compound; symmetry; functional; result
PtSi4C5; I-4m2; ML-HSE; estimated energy gap including spin-orbit interaction 0.90 eV
SrSnP2; I-42d; ML-r²SCAN; energy difference between the first and second conduction bands 0.24 eV
BaZnCr2O8; No. 148; ML-r²SCAN+U; width of the widest forbidden frequency range between phonon bands 402 cm^-1
RaGd2CuO5; No. 62; ML-r²SCAN; DOS effective mass m*_DOS (holes) 12.5 mₑ
Ba2GeSe2S2; No. 40; ML-r²SCAN+rVV10; maximum ω_LO(Γ) 378 cm^-1
Mg4ZnInGaTe4S4; P1; ML-r²SCAN and r²SCAN+rVV10; reflectance in the transparent region below the gap 0.168
Hf2Mn3Ge; No. 166; ML-r²SCAN; total magnetic moment per atom 0.001 μB/atom
La2Al3GePt; No. 160; ML-r²SCAN; E_coh 4.89 eV per atom